Output of a DFT surrogate (not calculations)

According to ML-r2SCAN, TaMoN on In2AsP(110) has an interface energy of 0.46 J/m².
According to ML-r²SCAN+rVV10, Pb(001) on Sc2Si2O7(111) (thortveitite structure) (remark: this method failed a lab check) has a work of separation of 0.35 J/m².
At the ML-r2SCAN level, melt-quenched amorphous Fe-Zr-Si (13 at.% Zr and 12 at.% Si, balance Fe) (remark: a learned potential made the glass; the modulus is about 15% above a fully relaxed glass's) shows a Young's modulus of 136 GPa.
According to ML-PBEsol, the (10-10) facet of La3FeGa3Ge2 (#189) has a work function of 2.72 eV.
At the ML-r²SCAN+rVV10 level, C34H35N3O2 (#1) shows a hole mass of 13.9 m_e.
At the ML-HSE06 + SOC level, MgS0.625Te0.375/AlAs0.9375Sb0.0625 on GaAs(001) (remark: this method failed a lab check) shows an electron barrier from the first layer into the second of -0.21 eV.
According to ML-r²SCAN+rVV10, glassy hafnium lanthanum aluminum oxide (La/(Hf+La+Al) = 0.34, Al/(Hf+La+Al) = 0.24) (remark: a learned potential made the glass) has a density of 7.01 g/cm³.
According to ML-r2SCAN, SrRaNa2P2 (#164) has an electronic permittivity of 7.29.